Formula & Theory & Remark & Static dielectric constant \\
\hline
a-MgO-SnO$_{2}$-Ga$_{2}$O$_{3}$-In$_{2}$O$_{3}$ (molar ratio 43.4:42.3:7.4:6.9) & ML-r2SCAN & a learned potential made the glass & 13 \\
a-SrO-SiO$_{2}$-Y$_{2}$O$_{3}$ (molar ratio 63.2:31.6:5.3) & ML-r2SCAN & a learned potential made the glass & 12 \\
amorphous Si53B41Al6 oxide & ML-r2SCAN & a learned potential made the glass & 3.7 \\
a-Al$_{2}$O$_{3}$-B$_{2}$O$_{3}$-La$_{2}$O$_{3}$ (39 mol% B$_{2}$O$_{3}$ and 16 mol% La$_{2}$O$_{3}$, balance Al$_{2}$O$_{3}$) & ML-r2SCAN & a learned potential made the glass & 9 \\
a-Ba$_{0.47}$Hf$_{0.29}$La$_{0.18}$Al$_{0.06}$O$_{1.13}$N$_{0.18}$ & ML-r2SCAN & a learned potential made the glass & 17 \\
amorphous In55Sb36Ga9 oxide & ML-r2SCAN & a learned potential made the glass & 15 \\
a-ZnO-GeO$_{2}$-WO$_{3}$ (molar ratio 62:23:15) & ML-r2SCAN & a learned potential made the glass & 12 \\
a-SiO$_{2}$-TiO$_{2}$-GeO$_{2}$ (29 mol% TiO$_{2}$ and 16 mol% GeO$_{2}$, balance SiO$_{2}$) & ML-r2SCAN & a learned potential made the glass & 6.4 \\
amorphous GeO$_{2}$-doped TiO$_{2}$ (22 mol% GeO$_{2}$) & ML-r2SCAN & a learned potential made the glass & 22 \\
a-SnO$_{2}$-B$_{2}$O$_{3}$-Al$_{2}$O$_{3}$-Ta$_{2}$O$_{5}$ (molar ratio 64.9:16.2:15.5:3.4) & ML-r2SCAN & a learned potential made the glass & 11 \\
amorphous S61Zn39 oxide & ML-r2SCAN & a learned potential made the glass & 6.9 \\
amorphous Hf49Se51 & ML-r2SCAN & a learned potential made the glass & 17 \\